Predictions of a model fitted to DFT:

With ML-r²SCAN, we obtain for a neutral cobalt vacancy in Ti₆VIn₇Co₁₇Si₂ in I4mm, tetragonal (μ_Co at the Co-rich limit) a formation energy E_f of 0.36 eV.
With ML-r²SCAN, we obtain for a neutral thallium vacancy in RbTlCO₃ in C2/m, monoclinic (μ_Tl at the Tl-rich limit) a formation energy E_f of 2.47 eV.
Calculations on a neutral arsenic vacancy in Cs₃Rb₃NbAs₃O in P3̄m1, trigonal (μ_As at the As-rich limit) with ML-r2SCAN+rVV10 yield a formation energy E_f of 3.73 eV.
Calculations on a neutral sulfur vacancy in MgIn₁₀Se₁₀S₆ in C2/m, monoclinic (μ_S at the S-rich limit) with ML-r2SCAN+rVV10 yield a formation energy E_f of 1.95 eV.
With ML-r²SCAN, we obtain for a neutral oxygen vacancy in Ca₂Zr₇O₁₆ in R3̄, rhombohedral (μ_O at the O-rich limit) a formation energy E_f of 6.21 eV.
With ML-r2SCAN+rVV10, we obtain for a neutral gold vacancy in Na₄CuAuAs₂ in C2/m, monoclinic (μ_Au at the Au-rich limit) a formation energy E_f of 1.54 eV.
With ML-r²SCAN, we obtain for a neutral O vacancy in Li2RhO3 in C2/m (O-rich) a formation energy E_f of 2.71 eV.
With ML-r2SCAN+rVV10, we obtain for a neutral germanium vacancy in ordered GeS₀.₇₅Se₀.₂₅ in P2/c, monoclinic (μ_Ge at the Ge-rich limit) a formation energy E_f of 0.47 eV.
With ML-r2SCAN+U, we obtain for a neutral chromium vacancy in Cr₂(PO₄)(P₂O₇) in C2/c, monoclinic (μ_Cr at the Cr-rich limit) a formation energy E_f of 10.47 eV.
With ML-r²SCAN, we obtain for a neutral silicon vacancy in silicon dioxide (SiO₂) in P6₁, hexagonal (μ_Si at the Si-rich limit) a formation energy E_f of 15.12 eV.
With ML-r²SCAN, we obtain for a neutral Al vacancy in Ti4Ga5Al in P4/m (Al-rich) a formation energy E_f of 2.24 eV.
With ML-r2SCAN+rVV10, we obtain for a neutral Cl vacancy in NaCr6BCl14 in Cmce (Cl-rich) a formation energy E_f of 3.41 eV.
Calculations on a neutral aluminum vacancy in CaPt₃Al₂ in P6/mmm, hexagonal (μ_Al at the Al-rich limit) with ML-r²SCAN yield a formation energy E_f of 2.36 eV.
Calculations on a neutral hafnium vacancy in Ba₂HfO₄ in I4/mmm, tetragonal (μ_Hf at the Hf-rich limit) with ML-r²SCAN yield a formation energy E_f of 16.07 eV.
With ML-r²SCAN, we obtain for a neutral Bi vacancy in LaPtBi in P63mc (Bi-rich) a formation energy E_f of 2.84 eV.
With ML-r²SCAN, we obtain for a neutral silver vacancy in CuAg₃ in C2/m, monoclinic (μ_Ag at the Ag-rich limit) a formation energy E_f of 0.77 eV.
With ML-r²SCAN, we obtain for a neutral oxygen vacancy in Ra₃OsO₇ in P4/mbm, tetragonal (μ_O at the O-rich limit) a formation energy E_f of 1.03 eV.
Calculations on a neutral silicon vacancy in EuV₂Si₂ in I4/mmm, tetragonal (μ_Si at the Si-rich limit) with ML-r²SCAN yield a formation energy E_f of 3.29 eV.
Calculations on a neutral O vacancy in Tl7NiRu8O28 in R-3m (O-rich) with ML-r²SCAN yield a formation energy E_f of 0.53 eV.
With ML-r2SCAN+rVV10, we obtain for a neutral iodine vacancy in KBa₂BiI₂ in P3̄m1, trigonal (μ_I at the I-rich limit) a formation energy E_f of 3.79 eV.
With ML-r²SCAN, we obtain for a neutral zinc vacancy in ZnGa₄S₇ in P2/c, monoclinic (μ_Zn at the Zn-rich limit) a formation energy E_f of 3.30 eV.
Calculations on a neutral lanthanum vacancy in LaNb₃Al₂ in P6/mmm, hexagonal (μ_La at the La-rich limit) with ML-r²SCAN yield a formation energy E_f of 3.49 eV.
Calculations on a neutral osmium vacancy in Nb₂OsB₂ in P4/mnc, tetragonal (μ_Os at the Os-rich limit) with ML-r²SCAN yield a formation energy E_f of 1.72 eV.
Calculations on a neutral nitrogen vacancy in niobium mononitride (NbN) in P6̄2m, hexagonal (μ_N at the N-rich limit) with ML-r²SCAN yield a formation energy E_f of 3.45 eV.